Estimates for ideal, clean interfaces

When P21/c Pd7Se2 (001) grown on Fd-3m LuRh2 (110) is calculated with ML-estimated r2SCAN+rVV10, the work of interfacial separation is 3.42 J/m^2.

We ran ML-estimated r2SCAN+rVV10 on P63/mmc Tm (0001) grown on I41md NbAs (103) and found that its work of interfacial separation is 3.16 J/m^2.

We ran ML-estimated r2SCAN+rVV10 on P63/mmc Mg(10-11) on Fm-3m KH(100) (remark: this method failed a lab check: work of separation) and found that its work of interfacial separation is 0.41 J/m^2.

We ran ML-estimated r2SCAN+rVV10 on P6422 TaSi2 (10-10) grown on I-42d ZnSnAs2 (110) (remark: this method failed a lab check: work of separation) and found that its work of interfacial separation is 1.81 J/m^2.